Values estimated by a neural network for real and hypothetical materials

MnNiCe (No. 62) was studied in ML-r²SCAN, where its fraction of daylight transmitted by a 10-nm-thick film equals 20 %.
Within ML-r²SCAN+rVV10, Sn3Co12Te8Se4 (No. 12) is found to have a fraction of daylight transmitted by a 10-nm-thick film of 27 %.
Within ML-r²SCAN, Hf6TiSiN4 (P6mm) is found to have a fraction of daylight transmitted by a 10-nm-thick film of 24 %.
Within ML-r²SCAN, Mg8NaAg4 (No. 25) is found to have a fraction of daylight transmitted by a 10-nm-thick film of 28 %.
Within ML-r²SCAN, CaMg7Ni5 (Imm2) is found to have a fraction of daylight transmitted by a 10-nm-thick film of 29 %.
Ta2MgB (No. 26) was studied in ML-r²SCAN, where its fraction of daylight transmitted by a 10-nm-thick film equals 23 %.
Sc3AuIn3Ge2 (P-62m) was studied in ML-r²SCAN, where its fraction of daylight transmitted by a 10-nm-thick film equals 20 %.
W12Ir3Fe6Ta16Sc (No. 1) was studied in ML-r²SCAN, where its fraction of daylight transmitted by a 10-nm-thick film equals 17 %.
SnZn2AuBa (No. 107) was studied in ML-r²SCAN, where its fraction of daylight transmitted by a 10-nm-thick film equals 21 %.
IrNi7Cu3Er7S7 (No. 216) was studied in ML-r²SCAN, where its fraction of daylight transmitted by a 10-nm-thick film equals 35 %.
Ba2CaFe2Si9Ru (No. 160) was studied in ML-r²SCAN, where its fraction of daylight transmitted by a 10-nm-thick film equals 24 %.
Within ML-r²SCAN, Pd2NdSi2 (No. 139) is found to have a fraction of daylight transmitted by a 10-nm-thick film of 43 %.
FeZn12Al4Mg2 (No. 19) was studied in ML-r²SCAN, where its fraction of daylight transmitted by a 10-nm-thick film equals 10 %.
TaRh3Sc4 (No. 166) was studied in ML-r²SCAN, where its fraction of daylight transmitted by a 10-nm-thick film equals 36 %.
Within ML-r²SCAN, Ca2Pd4SbSn (No. 164) is found to have a fraction of daylight transmitted by a 10-nm-thick film of 56 %.
La3InAl (C2/m) was studied in ML-r²SCAN, where its fraction of daylight transmitted by a 10-nm-thick film equals 21 %.
Within ML-r²SCAN, ZrRhLa4 (No. 124) is found to have a fraction of daylight transmitted by a 10-nm-thick film of 22 %.
Within ML-r²SCAN, LaPd3H2 (Cmmm) is found to have a fraction of daylight transmitted by a 10-nm-thick film of 32 %.
Within ML-r²SCAN, Nb2Cr2HfP6 (No. 65) is found to have a fraction of daylight transmitted by a 10-nm-thick film of 25 %.
Within ML-r²SCAN, TcGe (P6/mmm) is found to have a fraction of daylight transmitted by a 10-nm-thick film of 24 %.
Ta2NiRu5B2 (P4/mbm) was studied in ML-r²SCAN, where its fraction of daylight transmitted by a 10-nm-thick film equals 14 %.
Sc2TiAuAl4 (Amm2) was studied in ML-r²SCAN, where its fraction of daylight transmitted by a 10-nm-thick film equals 25 %.
Within ML-r²SCAN+rVV10, Ir2LaSr6Ba (No. 82) is found to have a fraction of daylight transmitted by a 10-nm-thick film of 42 %.
Au5Cu5Ba2 (No. 38) was studied in ML-r²SCAN, where its fraction of daylight transmitted by a 10-nm-thick film equals 35 %.